{"formula": "orthorhombic SnNb₃₈O₃₉(001)", "sg": "Pmmm", "xc": "ML-RPBE", "ΔE_OH* (RPBE) [eV]": -0.73}
{"formula": "amorphous C₁₀H₂₃N₁₆Si₅₁ (ρ = 2.298 g/cm³)", "xc": "ML-r²SCAN+rVV10", "remark": "a learned potential made the glass", "formation energy E_f [eV atom⁻¹]": -0.16}
{"formula": "amorphous Sb₄₂Ge₂₇S₂₆La₅", "xc": "ML-r²SCAN+rVV10", "remark": "a learned potential made the glass", "modulus of elasticity in tension [GPa]": 37.8}
{"formula": "trigonal Ba₂CaTe₃", "sg": "P3̄m1", "case": "fluorine-on-tellurium substitution", "xc": "ML-DFT-HSE06", "remark": "further charges may be stable", "trap level E_t − E_v (+1/0) [eV]": 2.18}